To the reader: each result here is what a machine-learned model estimates the named functional would give, not a calculation or measurement. Some random noise has been added.

With exchange and correlation described by ML-estimated DFT-HSE06, the pair binding energy for neutral defects (positive = bound) for the Zr(Al)–Hf(i) center in alpha-Al2O3 (R-3c, #167) is 0.4 eV.
For a system consisting of a vacancy of N next to Ag on Si's site in beta-Si3N4 (P63/m), the ML-estimated DFT-HSE06 binding energy (neutral pair from neutral constituents, energy released on pairing) is 6.2 eV.
Checked the ML-estimated DFT-HSE06 defect binding energy (pair and separate parts all uncharged, positive means bound) for a defect pair in WSe2 monolayer with an adsorbed vanadium atom next to one N atom adsorbed on the sheet and got 2.93 eV.
With ML-estimated DFT-HSE06, the pair binding energy (positive means attraction) for neutral pair from neutral constituents for Mg at the Ti position complexed with an interstitial vanadium atom in rutile titanium dioxide (P4_2/mnm, #136) is about 4.72 eV.
